Formula, Symmetry, Case, Theory, Remark, Result
cuprite Cu2O(110)/stannite-type Cu2CdSnTe4(101) heterointerface, -, -, ML-r2SCAN+rVV10 with HSE06 band edges, -, barrier height for holes going from the film to the substrate -0.47 eV
Ru(0001) bonded to HfN(001), -, -, ML-r2SCAN+rVV10, this method failed a lab check, work of interfacial separation per unit area 3.95 J/m2
SrInGaO4, Pnma, -, ML-DFT-r2SCAN, -, K0 133 GPa
Zr2GaP, Cmcm, -, ML-DFT-r2SCAN, -, K0 129 GPa
Ni3Sb deposited on AlN(000-1), -, -, ML-DFT-r2SCAN, -, interfacial energy 1.99 J/m2
yttrium magnesium germanide YMg2Ge2, Pca2_1, -, ML-DFT-r2SCAN, -, formation energy per atom -0.53 eV/atom
radium tin oxide Ra2SnO4, I4/mmm, -, ML-DFT-r2SCAN, without LO-TO splitting, maximum zone-center phonon frequency (no LO-TO splitting) 556 1/cm
silver nickel silicide Ag2Ni3Si, Pbcm, "nickel hopping between interstitial positions, path: the easiest", ML-r2SCAN on a learned potential's paths, -, migration barrier Em 0.43 eV
Ta2I5 bilayer, -, -, ML-r2SCAN+rVV10, this method failed a lab check, separation work 0.252 J/m2
cubic SrTe(100)/monoclinic Ba2Bi2O5(100) interface, -, -, ML-r2SCAN+rVV10, this method failed a lab check, interface separation energy 0.54 J/m2
magnesium cadmium telluride MgCdTe2, I-42d, interstitial tellurium, ML-r2SCAN+rVV10 with HSE06 band edges, further charges may be stable, (0/-1) acceptor level above the valence band 2.09 eV
thallium cobalt zirconium sulfide TlCoZrS3, P2_1/m, "(100)-oriented surface, from the bulk band edges", ML-DFT-HSE06, -, ionization potential (IP) 4.45 eV
LiNH3I bilayer, -, -, ML-r2SCAN+rVV10, this method failed a lab check, separation work 0.272 J/m2
LaSc3Sb12Te24, P21/m, -, ML-r2SCAN+D4, -, formation energy per atom -0.48 eV/atom
SiTeS, P2_1/c, rhodium at an interstitial site, "an ML model of the study of a defect (r2SCAN+rVV10, against HSE06's band edges)", further charges may be stable, "defect formation energy for a midgap Fermi level, minimized over the allowed atomic chemical potentials 2.26 eV"
InAlP (50% In)/In0.0625Al0.9375As0.75P0.25 on GaAs(001), -, -, ML-HSE06 with spin–orbit coupling, this method failed a lab check, barrier height for holes going from the first layer to the second layer -0.18 eV